Machine-learning estimates, not calculations

According to ML-predicted r²SCAN+rVV10, P4/nmm Ta2Se(001) on Fd-3m NdMg2(110) has a work of separation per unit area of 1.1 J/m^2. At the ML-predicted r²SCAN+rVV10 level, Pm-3m SrTl(110) on Fm-3m DyH2(110) shows a work of separation per unit area of 1.1 J/m^2. At the ML-predicted r²SCAN+rVV10 level, Fm-3m GeTe(100) covered by P6/mmm LaGa<sub>2</sub>(10-12) (remark: this method failed a lab check: work of separation) shows a work of separation per unit area of 1.7 J/m^2. According to ML-predicted r²SCAN+rVV10, Fm-3m Pt(111) covered by P6<sub>2</sub>22 NbGe<sub>2</sub>(10-11) has a work of separation per unit area of 3.9 J/m^2. According to ML-predicted r²SCAN+rVV10, Fm-3m Co<sub>2</sub>FeAl(111) covered by Pm-3m CoGa(110) has a work of separation per unit area of 3.4 J/m^2. At the ML-predicted r²SCAN+rVV10 level, R-3c Al<sub>2</sub>O<sub>3</sub>(01-12) covered by Pm-3n Nb<sub>3</sub>Pt(110) (remark: this method failed a lab check: work of separation) shows a work of separation per unit area of 2 J/m^2. According to ML-predicted r²SCAN+rVV10, Cmcm V<sub>2</sub>B<sub>3</sub>(111) covered by Pm-3m NbIr<sub>3</sub>(111) has a work of separation per unit area of 4.4 J/m^2. According to ML-predicted r²SCAN+rVV10, Fm-3m LiF(100) covered by Pnnm PtGe<sub>2</sub>(110) (remark: this method failed a lab check: work of separation) has a work of separation per unit area of 0.2 J/m^2. According to ML-predicted r²SCAN+rVV10, I4/mmm Y2BiO2(103) on R-3m RbErO2(10-14) (remark: this method failed a lab check: work of separation) has a work of separation per unit area of 0.9 J/m^2. According to ML-predicted r²SCAN+rVV10, Pm-3m VIr<sub>3</sub>(110) covered by P6<sub>3</sub>/mmc Mo<sub>2</sub>GaC(10-10) has a work of separation per unit area of 3.3 J/m^2. At the ML-predicted r²SCAN+rVV10 level, Pnma YScO<sub>3</sub>(100) covered by Pm-3m CuAu<sub>3</sub>(110) (remark: this method failed a lab check: work of separation) shows a work of separation per unit area of 1.5 J/m^2. At the ML-predicted r²SCAN+rVV10 level, P4/mmm MnPt(101) on Pm-3m TiIr3(111) shows a work of separation per unit area of 4.8 J/m^2. At the ML-predicted r²SCAN+rVV10 level, P-4m2 AlGaAs<sub>2</sub>(100) [zincblende (110)] covered by Fd-3m Si(110) shows a work of separation per unit area of 2.5 J/m^2. According to ML-predicted r²SCAN+rVV10, P63/mmc Ti2AlC(0001) on Pbcn Mo2C(010) has a work of separation per unit area of 4.8 J/m^2. At the ML-predicted r²SCAN+rVV10 level, F-43m InSb(110) covered by I4/m Hf<sub>5</sub>Te<sub>4</sub>(110) (remark: this method failed a lab check: work of separation) shows a work of separation per unit area of 0.6 J/m^2. According to ML-predicted r²SCAN+rVV10, Cmc21 Al4CO4(110) on R-3 MgTiO3(0001) has a work of separation per unit area of 1.7 J/m^2. At the ML-predicted r²SCAN+rVV10 level, P2<sub>1</sub>/m ZrTe<sub>3</sub>(001) covered by Pnnm CuSe<sub>2</sub>(001) shows a work of separation per unit area of 0.3 J/m^2. According to ML-predicted r²SCAN+rVV10, R-3m CdCN<sub>2</sub>(01-12) covered by P-31m BaSb<sub>2</sub>O<sub>6</sub>(10-11) has a work of separation per unit area of 0.9 J/m^2. According to ML-predicted r²SCAN+rVV10, Fm-3m KCl(100) covered by P6<sub>3</sub>/mmc AlTi<sub>4</sub>N<sub>3</sub>(0001) (remark: this method failed a lab check: work of separation) has a work of separation per unit area of 0.5 J/m^2. According to ML-predicted r²SCAN+rVV10, ReB<sub>2</sub>(11−20) covered by Cr(110) (remark: this method has passed no lab check, and failed one on pairs that react) has an interface separation energy of 4.9 J/m^2. According to ML-predicted r²SCAN+rVV10, R-3 ZnSnF6(01-12) on I4/mmm RbAgO(110) has a work of separation per unit area of 0.6 J/m^2. According to ML-predicted r²SCAN+rVV10, P4/mmm PdHg(110) on R-3m KLuS2(10-11) (remark: this method failed a lab check: work of separation) has a work of separation per unit area of 0.5 J/m^2. According to ML-predicted r²SCAN+rVV10, PtCoO<sub>2</sub>(11−20) covered by Sc(0001) (remark: this method has passed no lab check, and failed one on pairs that react) has an interface separation energy of 5.1 J/m^2. At the ML-predicted r²SCAN+rVV10 level, Pm-3n W(100) covered by P2<sub>1</sub>/c Pd<sub>7</sub>Se<sub>2</sub>(001) shows a work of separation per unit area of 4.4 J/m^2.